# ML estimates for known or invented materials (not first-principles results)

ML-DFT (r2SCAN) run on interface between largely disordered Sc3Ir and a-Al2O3 (remark: a learned potential made the glass; this method failed a lab check) finished: effective work function (EWF) = 3.38 eV
ML-r2SCANh run on InAlSe3S2 (Cc) finished: ε_s = 9.7
ML-DFT (r2SCAN) run on CaPbO3 (11-23) surface (R-3) finished: valence band maximum below the vacuum level = 5.95 eV
ML-hybrid DFT (HSE06) run on Ag2CdGeTe2S2 (P21/m), Ag vacancy (remark: further charges may be stable) finished: acceptor level (0/-) above E_v = 0.04 eV
ML-DFT (r2SCAN) run on Rb4GdSe3O5F9 (P63/m), temperature: 300 K finished: isotopically pure lattice thermal conductivity = 0.56 W/mK
ML-r2SCAN+rVV10 run on C22H25NO5S (P1) finished: electron effective mass = 10.0 m₀
ML-r2SCAN+D3 run on a-Ge53Se43Si4 (remark: a learned potential made the glass) finished: ΔE_f = -0.08 eV per atom
ML-r2SCAN+rVV10 run on Ga4GeSb2Se (1 0 1) surface (I-4) finished: specific surface energy = 0.75 J/m2
ML-hybrid DFT (HSE06) run on Sr4HfSiO8 (Cmmm) finished: optical permittivity ε_opt = 3.53
ML-r2SCAN+rVV10 with HSE06 band edges run on CdInSbTe (R3m), Mg on In's site (remark: further charges may be stable) finished: acceptor level (0/-) above E_v = 0.01 eV
ML-DFT (r2SCAN) run on amorphous Hf33Nb27Ti26La14 oxide (remark: a learned potential made the glass) finished: static relative permittivity = 23.0
ML-r2SCAN+rVV10 with HSE06 band edges run on monoclinic TiS3(001)/triclinic Ca2V2O7(001) heterointerface finished: VBM of TiS3 relative to Ca2V2O7 = 1.83 eV